crystal; symmetry; case; theory; workfunction [eV]
Ta23Pb3S23; R-3; (0001) slab; ML-r2SCAN+rVV10; 4.46
Sr3Ag4Ga2; C2/m; (001) slab; ML-r2SCAN; 2.92
BaPdIn3; I4mm; (100) slab; ML-r2SCAN; 3.56
Zr5SnGeP; C2221; (310) surface; ML-r2SCAN+rVV10; 3.87
Ag3La; I4/mmm; (110) slab; ML-r2SCAN; 3.43
SrPdSn2; Cmcm; (130) slab; ML-r2SCAN; 3.66
Mn4Ga11; P-1; (1-12) slab; ML-r2SCAN; 4.27
CsSi6Te8; Immm; (100) slab; ML-r2SCAN+rVV10; 4.38
LiZnSn; F-43m; (210) slab; ML-r2SCAN; 3.96
Ta4SnB; P4/nbm; (102) slab; ML-r2SCAN; 4.16
Li2PbBi2; P4/nmm; (103) slab; ML-r2SCAN+rVV10; 3.94
Y2ScSb3Se2; C2/m; (20-3) slab; ML-r2SCAN+rVV10; 4.38
La8AgGa2; C2/m; (11-2) surface; ML-r2SCAN; 3.03
Ba4NTe; C2/c; (110) slab; ML-r2SCAN; 2.33
Rh3Pd; Pm-3m; (111) surface; ML-r2SCAN; 5.11
Li2La2Al3; R-3; (21-31) slab; ML-r2SCAN; 3.12